These calculated values have been blurred a little, so none is exact

Compound & Space group & Case & Method & Kinetic barrier to long-range diffusion (along [0 0 1]) [eV] \\
\hline
TiO2 & P42/mnm & vacancy-assisted Hf on Ti sites (with V_Ti) carrying total charge -4, rutile & approximate r2SCAN & 2.43 \\